# Predictions of a model fitted to DFT for possibly hypothetical materials (not simulated directly)

PbHfO3/KTaO3 on PbZr0.5Hf0.5O3(001); an ML model of a dielectric-dependent hybrid + SOC (remark: this method failed a lab check); hole barrier from the first layer into the second layer: 0.66 eV